Estimated by a model fitted to DFT

La(111) on top of TaN(11−20) (ε-TaN type)
functional: estimated r2SCAN+rVV10
remark: this method has passed no lab check, and failed one on pairs that react
work of separation: 2.8 J m⁻²

Ag(110)/RuAl(100)
functional: estimated r2SCAN+rVV10
work of separation: 2.9 J m⁻²